Surrogate-model predictions for possibly hypothetical materials (not calculations)

- Ca2Pd2Ga3 (space group C2/m): ML-r²SCAN product of bulk resistivity and mean free path (ρ$_{0λ}$) along the optimal axis 13.8 ×10⁻¹⁶ Ω m²
- TiNi$_{4}$Ge$_{2}$ (space group P4$_{2}$/mnm): ML-r²SCAN product of bulk resistivity and mean free path (ρ$_{0λ}$) along the optimal axis 12.2 ×10⁻¹⁶ Ω m²
- Rh$_{6}$VIn$_{2}$ (space group Cm): ML-r²SCAN+rVV10 product of bulk resistivity and mean free path (ρ$_{0λ}$) along the optimal axis 15.1 ×10⁻¹⁶ Ω m²
- Sc$_{2}$SnTe (space group P6$_{3}$/mmc): ML-r²SCAN product of bulk resistivity and mean free path (ρ$_{0λ}$) along the optimal axis 41.4 ×10⁻¹⁶ Ω m²
- La$_{2}$PtCuAu (space group P2$_{1}$/m): ML-r²SCAN product of bulk resistivity and mean free path (ρ$_{0λ}$) along the optimal axis 18.1 ×10⁻¹⁶ Ω m²
- PrMo$_{2}$Ge$_{2}$ (space group I4/mmm): ML-r²SCAN product of bulk resistivity and mean free path (ρ$_{0λ}$) along the optimal axis 14.2 ×10⁻¹⁶ Ω m²
- ordered Pt$_{2}$W$_{2.5}$Mo$_{0.5}$ (space group C2/m): ML-r²SCAN product of bulk resistivity and mean free path (ρ$_{0λ}$) along the optimal axis 9.1 ×10⁻¹⁶ Ω m²
- W$_{2}$Pt$_{9}$As (space group P4/mmm): ML-r²SCAN product of bulk resistivity and mean free path (ρ$_{0λ}$) along the optimal axis 14.3 ×10⁻¹⁶ Ω m²
- Sc$_{12}$Mn$_{2}$In$_{3}$Ga$_{8}$Ni$_{3}$ (space group R$\bar{3}$m): ML-r²SCAN product of bulk resistivity and mean free path (ρ$_{0λ}$) along the optimal axis 28.3 ×10⁻¹⁶ Ω m²
- Sc$_{2}$Zn$_{5}$Ga (space group P1): ML-r²SCAN product of bulk resistivity and mean free path (ρ$_{0λ}$) along the optimal axis 14.0 ×10⁻¹⁶ Ω m²
- Hf3Rh2Pt (space group P4/mmm): ML-r²SCAN product of bulk resistivity and mean free path (ρ$_{0λ}$) along the optimal axis 6.68 ×10⁻¹⁶ Ω m²
- La$_{6}$As$_{2}$Sb$_{3}$Te (space group C2/m): ML-r²SCAN+rVV10 product of bulk resistivity and mean free path (ρ$_{0λ}$) along the optimal axis 40.6 ×10⁻¹⁶ Ω m²
- Sc$_{2}$PdCo$_{3}$Si$_{3}$ (space group Amm2): ML-r²SCAN product of bulk resistivity and mean free path (ρ$_{0λ}$) along the optimal axis 13.0 ×10⁻¹⁶ Ω m²
- Mn$_{2}$LuB$_{2}$ (space group Cmmm): ML-r²SCAN product of bulk resistivity and mean free path (ρ$_{0λ}$) along the optimal axis 10.9 ×10⁻¹⁶ Ω m²
- TaTi5Au3 (space group Cm): ML-r²SCAN product of bulk resistivity and mean free path (ρ$_{0λ}$) along the optimal axis 17.1 ×10⁻¹⁶ Ω m²
- Ba$_{2}$Rh$_{7}$Sn (space group P$\bar{4}$m2): ML-r²SCAN product of bulk resistivity and mean free path (ρ$_{0λ}$) along the optimal axis 12.6 ×10⁻¹⁶ Ω m²